formula & symmetry & system & functional & remark & result \\
\hline
Ni$_{4}$ZnO$_{5}$ & R$\bar{3}$m & - & ML-r²SCAN+rVV10, averaged at 300 K & - & avg. m$_{h}$* 1.86 m₀ \\
monolayer WSi2N4 on Mo(110) & - & - & ML-r²SCAN+rVV10 & - & ideal work of separation (unrelaxed) 0.88 J/m2 \\
amorphous Si48La32Y12Ti8 oxynitride with 31% N & - & - & ML-HSE06 & a learned potential made the glass & estimated band gap (tail states included) 3.72 eV \\
LiBe$_{2}$AlS$_{4}$ & I$\bar{4}$ & - & ML-r2SCAN & - & electron band mass 0.42 m₀ \\
Sr$_{2}$O$_{2}$(ClO$_{4}$)(OH)$_{2}$·2H$_{2}$O & C2/c & - & ML-r2SCAN & - & estimated energy band gap 0.78 eV \\
SnGeS2 & Pmc21 & - & ML-TASK & - & estimated energy band gap 1.62 eV \\
ZnGe$_{2}$P$_{2}$ & F222 & - & ML-HSE06 with spin-orbit coupling where it matters, averaged at 300 K, over all directions & - & average hole effective mass (HSE06) 0.34 m₀ \\
Hg$_{2}$Cr$_{3}$IrS$_{8}$ & P4$_{3}$32 & - & ML-r2SCAN & - & E$_{form}$ -0.73 eV/atom \\
Pnma LaAsTe(101) on Pm-3m KHgF3(100) & - & - & ML-r²SCAN+rVV10 with HSE06 band edges & - & valence band discontinuity ΔE$_{v}$ (positive if higher in LaAsTe) 2.09 eV \\
PbZr$_{0.5}$Hf$_{0.5}$O$_{3}$/KTa$_{0.75}$Nb$_{0.25}$O$_{3}$ heterojunction, pseudomorphic on LaLuO$_{3}$(001) & - & - & an ML model of a dielectric-dependent hybrid + spin-orbit coupling & this method failed a lab check & conduction band discontinuity ΔE$_{c}$ (positive if higher in KTa$_{0.75}$Nb$_{0.25}$O$_{3}$) -0.86 eV \\
ZrO$_{2}$–TiO$_{2}$ glass (74 mol% ZrO$_{2}$, 26 mol% TiO$_{2}$) & - & - & ML-r²SCAN with HSE06's shift & a learned potential made the glass; this method failed a lab check & estimated Tauc-plot optical bandgap 4.38 eV \\
MgGe$_{2}$Se$_{5}$ & I4/mmm & - & ML-r²SCAN+rVV10 & - & plasma frequency ω$_{p}$ 2.03 eV \\
Ca$_{2}$PdO$_{4}$ & Pbam & N dopant on an O site & ML-HSE06 & further charges may be stable & E(0/1-) - E$_{VBM}$ 1.93 eV \\
SrIn$_{2}$Sn$_{2}$ (103) & I4/mmm & - & ML-r2SCAN & - & E$_{vac}$ − E$_{F}$ 3.85 eV \\
bilayer YRuTe4 & - & - & ML-r²SCAN+rVV10 & this method failed a lab check & work of adhesion 0.450 J/m2 \\
RuTc (111) & Pm$\bar{3}$m & - & an ML model of the study of adsorption in HSE06+D4 (starting from r²SCAN's structures) & - & energy change on hydrogen adsorption using the HSE06 hybrid functional with Grimme's D4 dispersion -0.89 eV \\
TmLuCl6 & R-3 & - & ML-r2SCAN & - & effective mass of holes 2.36 m₀ \\
Si$_{0.35}$Ta$_{0.35}$Y$_{0.3}$O$_{1.01}$N$_{0.68}$ glass & - & - & ML-r2SCAN & a learned potential made the glass & form. energy -2.38 eV/atom \\
Sr7Th14Ti11InN2O28 & Fddd & (001) surface & ML-r2SCAN & - & surface energy γ 0.91 J/m2 \\
Ta$_{2}$B on top of Cd$_{2}$SeTe(001) & - & - & ML-r²SCAN with HSE06 band edges & this method failed a lab check & Φ$_{Bn}$ 0.00 eV \\
Mn$_{2}$Pd$_{3}$Sn (010) & C2/m & - & ML-r2SCAN & - & E$_{vac}$ − E$_{F}$ 4.40 eV \\
amorphous Ni66Ge25Ba9 oxide & - & - & ML-r²SCAN+rVV10 & a learned potential made the glass & energy of formation from the elements -1.78 eV/atom \\
monolayer PdSe$_{2}$ contacted by TiN(100) & - & - & ML-r²SCAN+rVV10 & - & ideal work of separation (unrelaxed) 1.42 J/m2 \\
crystalline Mn/a-ZrO$_{2}$ stack & - & - & ML-r2SCAN & a learned potential made the glass; this method failed a lab check & effective work function (EWF) 4.11 eV \\
monolayer GeS contacted by Ir(110) & - & - & ML-r²SCAN+rVV10 with HSE06 band edges & this method failed a lab check & Φ$_{Bn}$ 0.91 eV \\
Mn$_{3}$Ti$_{3}$Se$_{8}$ & R$\bar{3}$m & - & ML-r2SCAN & - & plasma frequency ω$_{p}$ 1.11 eV \\
YRh$_{2}$ on top of Ge(110) & - & - & ML-r2SCAN & - & interfacial energy -0.03 J/m2 \\
amorphous Al72Si28 oxide & - & - & ML-r²SCAN+rVV10 & a learned potential made the glass & energy of formation from the elements -3.12 eV/atom \\
BaLu$_{2}$Ge$_{2}$O$_{8}$ & C2/c & Lu on the Ge site, Δμ at the growth limit of lowest defect ΔH$_{f}$ & ML-r²SCAN with HSE06 band edges & further charges may be stable & defect formation enthalpy with the Fermi energy at midgap 1.90 eV \\
Pb2IClF2 & P4mm & - & ML-r²SCAN+rVV10 & - & E$_{form}$ -1.88 eV/atom \\
SrVPaS6 & P3 & - & ML-r²SCAN+rVV10 & - & shear modulus of elasticity 16.3 GPa \\
FeTa$_{3}$S$_{6}$ (0001) & P6$_{3}$22 & - & ML-r2SCAN & - & E$_{vac}$ − E$_{F}$ 4.25 eV \\